* PbHfO3/SrxCa1−xZrO3 (x = 0.5) heterostructure, pseudomorphic on SrTiO3(001): an ML model of a dielectric-dependent hybrid + SOC (remark: this method failed a lab check) conduction band step from PbHfO3 to Sr0.5Ca0.5ZrO3 1.7 eV
* tetragonal intermetallic SrAl4 (I4/mmm), neutral vacancy on the Sr sublattice, Sr-rich: ML-r2SCAN E_f 2.8 eV